zinc copper palladium oxide (ZnCuPdO4) (Imma, no. 74) | ML-r²SCAN+U | largest spin moment within a sphere 0.71 μB
Li2IrBr6 (P-31m) | ML-r²SCAN+rVV10 | largest spin moment within a sphere 0.46 μB
silver iridium fluoride (AgIrF5) (C2/c, no. 15) | ML-r2SCAN | largest spin moment within a sphere 0.43 μB
intermetallic IrCuSn4 (P2/m, no. 10) | ML-r2SCAN | largest spin moment within a sphere 0.33 μB
NiCrPO6 (P42nm) | ML-r²SCAN+U | largest spin moment within a sphere 1.65 μB
strontium vanadium oxide (SrV2O6) (C2/m, no. 12) | ML-r2SCAN | largest spin moment within a sphere 0.81 μB
Cu(AsF6)2 (P-1, no. 2) | ML-r²SCAN+U+rVV10 | largest spin moment within a sphere 0.83 μB
intermetallic ScCoNiGa (F-43m, no. 216) | ML-r2SCAN | largest spin moment within a sphere 1.37 μB
Zr4MnCo2CuGe2 (R3) | ML-r2SCAN | largest spin moment within a sphere 3.17 μB
intermetallic Rh2Pt9Cu (P4/mmm, no. 123) | ML-r2SCAN | largest spin moment within a sphere 0.74 μB
intermetallic SrV6Sn4 (R-3m, no. 166) | ML-r2SCAN | largest spin moment within a sphere 1.55 μB
CrBF6 (P-1, no. 2) | ML-r²SCAN+U | largest spin moment within a sphere 2.41 μB
Tl2NpPuS4 (P2/m) | ML-r²SCAN+rVV10 | largest spin moment within a sphere 4.55 μB
lanthanum molybdenum phosphide (LaMo2P2) (I4/mmm, no. 139) | ML-r2SCAN | largest spin moment within a sphere 0.28 μB
intermetallic WCo2Cr (I4/mmm, no. 139) | ML-r2SCAN | largest spin moment within a sphere 1.61 μB
NiZn4 (Cmce) | ML-r2SCAN | largest spin moment within a sphere 0.33 μB
Ca2RuSi2 (C2/m) | ML-r2SCAN | largest spin moment within a sphere 0.14 μB
scandium tantalum molybdenum oxide (Sc2TaMoO6) (C2/c, no. 15) | ML-r²SCAN+U | largest spin moment within a sphere 1.72 μB
NaUSiO2 (Cmcm, no. 63) | ML-r2SCAN | largest spin moment within a sphere 1.85 μB
calcium scandium manganese oxide (CaSc3Mn4O10) (Pc, no. 7) | ML-r²SCAN+U | largest spin moment within a sphere 4.10 μB
cesium gadolinium sulfide (CsGdS2) (R-3m, no. 166) | ML-r²SCAN+rVV10 | largest spin moment within a sphere 6.98 μB
intermetallic Sc3TaCo4 (Pmmm, no. 47) | ML-r2SCAN | largest spin moment within a sphere 1.30 μB
SrLaFeAs4O10 (Pc, no. 7) | ML-r²SCAN+U | largest spin moment within a sphere 3.96 μB
Ba3ScIrO6 (R-3c) | ML-r²SCAN+U | largest spin moment within a sphere 0.86 μB
Au2Ir3 (R-3m) | ML-r2SCAN | largest spin moment within a sphere 0.40 μB
Ba2MnHfS6 (Ama2) | ML-r2SCAN | largest spin moment within a sphere 3.01 μB
NiPd6Pt (P4/mmm) | ML-r2SCAN | largest spin moment within a sphere 1.21 μB
Bi2FeLaO6 (Cm) | ML-r²SCAN+U | largest spin moment within a sphere 3.89 μB
LaYNi4BAsPt2 (Imma, no. 74) | ML-r2SCAN | largest spin moment within a sphere 0.29 μB
lithium copper molybdenum oxide (LiCuMoO5) (C2/c, no. 15) | ML-r2SCAN | largest spin moment within a sphere 0.71 μB
Cr5Si2O12 (F-43m) | ML-r²SCAN+U | largest spin moment within a sphere 2.48 μB
intermetallic VPdRhCu (F-43m, no. 216) | ML-r2SCAN | largest spin moment within a sphere 0.96 μB